Approximate values from a learned model for possibly hypothetical materials:

[ML-r2SCAN+rVV10 with HSE06 band edges] R-3m LiRhO2(10-14) on Fd-3m Ge(100), fit 2: valence band step from Ge to LiRhO2 = -1.5 eV
[ML-r2SCAN+rVV10 with HSE06 band edges] Pmc21 ScAlN2 (100) [wurtzite (11-20)]/C2/c GdNbO4 (110) interface (remark: 4f levels left out): valence band step from GdNbO4 to ScAlN2 = 2.2 eV
[ML-r2SCAN+rVV10 with HSE06 band edges] R-3 NaBiO3 (0001)/Cmcm Sr3Sn2O7 (100) interface: valence band step from Sr3Sn2O7 to NaBiO3 = -1.7 eV
[ML-r2SCAN+rVV10 with HSE06 band edges] I41/amd TiO2 (101)/F-43m InP (100) interface: valence band step from InP to TiO2 = -2.9 eV
[ML-r2SCAN+rVV10 with HSE06 band edges] F-43m ZnTe (111)B/P-31m BaSb2O6 (11-20) interface: valence band step from BaSb2O6 to ZnTe = 3.3 eV
[ML-r2SCAN+rVV10 with HSE06 band edges] P4/nmm PrOI(001) on P63mc PbI2(0001) [4H polytype] (remark: 4f levels left out): valence band step from PbI2 to PrOI = -0.3 eV
[ML-r2SCAN+rVV10 with HSE06 band edges] Pnma BeAl2O4 (101)/R-3 MnTiO3 (01-12) interface: valence band step from MnTiO3 to BeAl2O4 = -2.0 eV
[ML-r2SCAN+rVV10 with HSE06 band edges] Fm-3m Cs2SnCl6 (110)/Cmc21 Si2N2O (110) interface: valence band step from Si2N2O to Cs2SnCl6 = -1.4 eV
[ML-r2SCAN+rVV10 with HSE06 band edges] Fm-3m LiI(100) on Pm-3m BaSnO3(110), fit 3: valence band step from BaSnO3 to LiI = 1.7 eV
[ML-r2SCAN+rVV10 with HSE06 band edges] Pnnm OsSb2 (010)/P-3m1 MgBr2 (0001) interface: valence band step from MgBr2 to OsSb2 = 2.6 eV
[ML-r2SCAN+rVV10 with HSE06 band edges] F-43m CdS (110)/P21 Te2O5 (100) interface: valence band step from Te2O5 to CdS = 1.7 eV
[ML-r2SCAN+rVV10 with HSE06 band edges] Fm-3m K2SiF6 (110)/P43212 Cu2S (100) interface: valence band step from Cu2S to K2SiF6 = -5.3 eV
[ML-r2SCAN+rVV10 with HSE06 band edges] F-43m AlSb (110)/I4/mmm Ba2ZnN2 (001) interface: valence band step from Ba2ZnN2 to AlSb = -0.6 eV
[ML-r2SCAN+rVV10 with HSE06 band edges] F-43m CdTe (110)/Pnma MoO3 (100) interface, fit 2: valence band step from MoO3 to CdTe = 3.0 eV
[ML-r2SCAN+rVV10 with HSE06 band edges] Pbcn MgNb2O6 (100)/Pnma Ba3GeO (010) interface: valence band step from Ba3GeO to MgNb2O6 = -4.5 eV
[ML-r2SCAN+rVV10 with HSE06 band edges] Ia-3 Sc2O3 (110)/C2/c ZnSiO3 (100) interface: valence band step from ZnSiO3 to Sc2O3 = 0.7 eV